To the reader: each result here is what a machine-learned model estimates the named functional would give, not a calculation or measurement. Some random noise has been added.

In the surrogate HSE06 description of the Si_O substitutional defect and substitutional Ni on the Al site in adjacent positions in the Al2O3 (R-3c) lattice (remark: all defects neutral), the binding energy is about 4.67 eV.
Turning to the first-neighbour pair formed by interstitial Zn and an extra Nb atom between lattice sites in SiGe (F-43m), the surrogate HSE06 neutral-pair binding energy (positive when the pair is more stable than its separate neutral parts) amounts to 0.5 eV.
Method: surrogate HSE06; property: interstitial-to-cluster binding energy; structure: the complex formed when Co at an interstitial site joins the dopant-decorated vacancy B2V in Ge (remark: all defects neutral); value: 3.57 eV.
The surrogate HSE06 prediction for the pair dissociation energy (energy needed to split the neutral pair into isolated neutral defects) of α-Al2O3 containing Pt substituting for Al and Nb occupying one Al site as nearest neighbours is 2.02 eV.
The surrogate HSE06 functional places the pair binding energy (energy of the isolated neutral defects minus that of the neutral pair) for a pair of adjacent defects in SiGe, ordered as zinc blende (the real alloy is random) comprising La at a site normally held by Si and the Mn_Ge substitutional defect at 1.81 eV.
The defect-pair binding energy (all species neutral, positive for attraction) for O substituting for Ge in the first coordination shell of Sr at a site normally held by Ge in SiGe, according to surrogate HSE06, is 3.8 eV.
Surrogate r2SCAN+rVV10 predicts the relaxed adhesion energy (work per area to split the interface, minimized over which surface keeps the impurity) for the Ni(111)/baddeleyite-type ZrO2(001) interface with 11.2 C atoms per square nanometre (remark: this method failed a lab check: a work of adhesion's change between two substrates) to be about 0.6 J/m2.
We consider a vacant Ga site with the Ru-on-Ga substitution as its nearest neighbour in GaAs (F-43m), for which the surrogate HSE06 defect-pair binding energy (all species neutral, positive for attraction) is about 0.9 eV.
Method: surrogate HSE06; property: overall cluster binding energy (all species neutral, positive when more stable than the fully separated parts); structure: a single MgP2V defect in silicon; value: 6.2 eV.
The entry for a single Mg atom replacing Ge located at the Ge(111)/La boundary (remark: an idealized interface) records the surrogate r2SCAN segregation energy per dopant atom as about -2.93 eV.
Density functional theory with surrogate r2SCAN+rVV10 puts the relaxed work of separation (impurity left on the energetically preferred surface) for a layer of NiAl(110) on a substrate of ZrC(001) (rock salt structure) with an amount of O equivalent to 0.42 ML sandwiched between them (remark: this method has passed no lab check, and failed one on pairs that react) at 0.8 J/m².
In the surrogate HSE06 description of substitutional Pd on the Sc site as a nearest neighbour of one Cl atom in place of a host O atom in Sc2O3, the defect-pair binding energy (all species neutral, positive for attraction) is 2.18 eV.
For Co at an interstitial site at the interface of Si(001) with an overlayer of Ir (remark: an idealized interface), the surrogate r2SCAN segregation energy (minimum dopant energy over interface sites minus its energy within the semiconductor) is -2.1 eV.
